Surrogate-model predictions

Task: estimate the ML-estimated r2SCAN+rVV10 result for Fd-3m PrPt2(110) on P-6m2 MoP(0001).
Answer: work of separation 3.76 J m-2

Q: What does ML-estimated r2SCAN+rVV10 give for Im-3m W(110) on I4/mmm WSi2(001)?
A: The work of separation is 4.84 J m-2.